All values below are estimates from a machine-learned model of what the named method would give, not calculations or measurements. Some random noise has been added.

The entry for chromium(110) deposited over a sheet density of 4.2e14 P atoms per cm² on vanadium nitride (110) (remark: this method has passed no lab check, and failed one on pairs that react) records the ML-predicted r²SCAN+rVV10 work of separation after relaxation as about 2.0 J/m2.
At the ML-predicted HSE06 level, the E$_{bind}$ (neutral defects, energy released on pairing) for the Cl$_{\mathrm{i}}$-Sn$_{\mathrm{W}}$ associate in tungstenite (WS$_{2}$) (No. 194) is 0.21 eV.
The predicted incremental interstitial binding energy for the Zr interstitial held at the ZnV complex in silicon-I (remark: all defects neutral), using ML-predicted HSE06, is 3.1 eV.
Note on Ti at an interstitial site at the plane of contact between osmium and silicon(100) (remark: an idealized interface): solute segregation energy (energy with the dopant at its preferred interface site less that with it in the semiconductor) with ML-predicted r²SCAN is -2.82 eV.
For the complex formed when the Pt_i defect joins a single Se4V defect in diamond-cubic germanium, the ML-predicted HSE06 interstitial detachment energy (cost of moving the added interstitial far from the cluster, all species neutral) is 1.6 eV.
The ML-predicted HSE06 number for the binding energy (positive if they attract) (between neutral defects) of Ti at an interstitial site neighboring Cr at an interstitial site (Ti(i)–Cr(i)) in beta-gallium sesquioxide is -0.20 eV.
The ML-predicted r²SCAN prediction for the segregation energy of an interstitial Cu atom at the a-Y2O3/silicon(100) interface (remark: an idealized interface; a learned potential made the glass) is about -0.4 eV.
We report the ML-predicted r²SCAN dopant segregation energy for one Ta atom in an interstitial position sitting between the LaRh2 film and the SiGe(100) surface (remark: an idealized interface) as about -2.18 eV.
Within ML-predicted r²SCAN, the interfacial dopant segregation energy for S at a site normally held by Si at the silicon(110) face beneath a layer of vanadium nitride (remark: an idealized interface) comes to -1.78 eV.
ML-predicted r²SCAN predicts the relaxed work of separation (cost per unit area of detaching the film, with the impurity on the more favourable face) for niobium pentoxide (111) covered first with H impurities at 5.0e14 cm⁻² and then with gold(111) (remark: not checked against measurements) to be 0.3 J/m2.
The dopant segregation energy (best interface site relative to the semiconductor interior, negative if the interface is preferred) obtained with ML-predicted r²SCAN for the Mg-on-Si substitution at the interface that silicon(110) forms with tantalum digermanide (CrSi2 type) (remark: an idealized interface) is -3.02 eV.
